crystal  symmetry  case  theory  remark  result
SrMgP3O2N5  P21/c  In on Mg's site  ML-r2SCAN with HSE06 band edges  further charges may be stable  (+1/0) level relative to the valence band maximum 3.69 eV
Ta3Au contact to β-Ga2O3(010)  -  -  ML-r²SCAN  -  energy per unit interface area 0.29 J m⁻²
PrOsNbO(101) surface  P4/nmm  -  ML-r²SCAN  -  surface energy per unit area 1.69 J m⁻²
Pt3B2  R-3c  -  ML-r²SCAN  -  room-temperature resistivity 9.9 uOhm cm
ScNbTcIn  F-43m  -  ML-r²SCAN  -  modulus of elasticity in shear 53 GPa
Sc5ZrRh4(110) surface  P4/mmm  -  ML-r²SCAN  -  work function φ 3.80 eV
FePtCu2  P-6m2  -  ML-r²SCAN  -  compression modulus 187 GPa
Mg2Be5O7(010) surface  Cc  -  ML-RPBE  -  Ead of H using RPBE 1.14 eV
NiAl3SiN5  P21  at 300 K  ML-r²SCAN  -  lattice thermal conductivity κ_pure of isotopically pure material 47 W m-1 K-1
GaSb/Zn0.375Cd0.0625Mg0.5625Se0.8125Te0.1875, strained to InAs (110)  -  -  ML-HSE06 with spin–orbit coupling  this method failed a lab check  valence band offset of GaSb with respect to Zn0.375Cd0.0625Mg0.5625Se0.8125Te0.1875 1.72 eV
Rb3SiTe3  P-1  neutral rubidium vacancy, Rb-rich chemical potentials  ML-r2SCAN+rVV10  -  energy of formation 3.08 eV
Rb4Po5Ge2Se  Cc  -  ML-r2SCAN+rVV10  -  modulus of elasticity in shear 5.4 GPa